# Neural-network predictions for known or invented materials (not simulated directly)

Calculations on C12H7NCl2O3S (No. 2) with ML-DFT-HSE06 yield an estimated minimum direct band gap of 3.97 eV. With ML-DFT-r2SCAN, we obtain for LaMn2NiRu8 (No. 164) an energy of cohesion of 5.44 eV/atom. Calculations on IrMg4Pd (No. 97) with ML-DFT-r2SCAN yield a mean imaginary dielectric constant ε₂ due to interband transitions at wavelengths of 800 to 2500 nm of 31.5. Calculations on HO6P2Tl (No. 15) with ML-r2SCAN+SOC yield a spin-splitting parameter α of the valence band of 0.0000 eV Å.